Predictions of a model fitted to DFT for real and hypothetical materials

Q: What does ML-HSE06 give for O24 Sb3 Sc4 V1 W4 (space group P2₁/c, no. 14)?
A: The optical polarizability is 46 Å³ per formula unit.